# Output of a DFT surrogate for possibly hypothetical materials

[ML-r²SCAN with HSE06's shift] amorphous Zr45La32Cu23 oxide (remark: a learned potential made the glass; this method failed a lab check): predicted optical band gap E_g from the Tauc plot = 4.32 eV
[ML-r²SCAN with HSE06 band edges] monoclinic Al4GeO8 (C2/m, no. 12), Ge interstitial, at the defect's most favorable μ limit (remark: further charges may be stable): formation energy with the Fermi level at midgap = 3.13 eV
[ML-r2SCAN] Ti2Ag2C (R-3m): plasma frequency ω_p = 3.85 eV
[ML-r2SCAN] monoclinic SrS2 (C2/c, no. 15): static k value = 8.9